Formula & Space group & Method & Result \\
\hline
Ti$_{2}$TaZr$_{6}$Y$_{3}$N$_{3}$ & P1, triclinic & ML-r²SCAN & plasma energy 2.0 eV \\
Sm$_{6}$Th$_{2}$Sb$_{6}$Pd$_{5}$Au & Immm, orthorhombic & ML-r²SCAN & ħω_p (r²SCAN) 2.0 eV \\
Ga$_{2}$CuS$_{4}$ & I$\bar{4}$2m, tetragonal & ML-r²SCAN & plasma energy 2.3 eV \\
Ba2Au3PtGe4 & P-4m2 & ML-r²SCAN & plasma energy 4.5 eV \\
GaZnSc$_{4}$ & Pmc2$_{1}$, orthorhombic & ML-r²SCAN, from the Fermi surface & mean intraband plasma frequency 1.6 eV \\
Cs$_{6}$C$_{32}$Te$_{9}$ & Imm2, orthorhombic & ML-r²SCAN & plasma energy 2.8 eV \\
ZnAgSc & C2/m, monoclinic & ML-r²SCAN & plasma energy 4.1 eV \\
AgZr$_{3}$Si$_{5}$ & P$\bar{6}$2m, hexagonal & ML-r²SCAN & plasma energy 3.2 eV \\